Estimates for ideal, clean interfaces

formula & theory & remark & interface separation energy [J m-2] \\
\hline
tetragonal Hf$_{5}$Te$_{4}$ (110) on top of sulvanite-type Cu$_{3}$VSe$_{4}$ (110) & ML-predicted r²SCAN+rVV10 & this method failed a lab check: work of separation & 1 \\
cubic YZn (111) on top of hexagonal Ta$_{5}$N$_{6}$ (0001) & ML-predicted r²SCAN+rVV10 & - & 3.45 \\